A machine-learned model estimated all of the following values to approximate the stated functional; they are not calculations or measurements. Some random noise has been added.

The neutral-pair binding energy for an adsorbed C atom adjacent to one Sb atom in place of a host Mo atom in single-layer MoS2, according to ML-HSE06, is 1.7 eV.
Within ML-HSE06, the binding energy (positive if they attract) (between neutral defects) for the Si_{N}-P_{N} associate in wurtzite GaN (No. 186) comes to 0.7 eV.
ML-HSE06 E<sub>bind</sub> (positive means attraction) for neutral defects for substitutional Li on the B site neighboring an interstitial Zn atom in h-BN (P6<sub>3</sub>/mmc, #194): 7.7 eV.
For the Fe–Ge complex (Fe_{i}–Ge_{Ga}) in CuAu-type In0.5Ga0.5As (modeled as an ordered alloy), the Eb (positive = bound) for neutral defects expected from ML-HSE06 is 0.59 eV.
System: an Ag–Ni defect pair (Ag(i)–Ni(i)) in zinc blende cadmium(II) telluride; functional: ML-HSE06; binding energy of the complex (positive = bound) for neutral defects: 0.55 eV.
The short answer is that the ML-HSE06 complex binding energy for neutral defects (isolated defects minus complex) for Au on Zr's site next to F on O's site in monoclinic ZrO2 (P21/c) is 3.9 eV.
Within the ML-HSE06 approximation, the pair binding energy (neutral charge states, negative if unbound) for a pair of adjacent defects in single-layer WS2 comprising a single Cu adatom and Cl at a site normally held by S takes the value 1.6 eV.
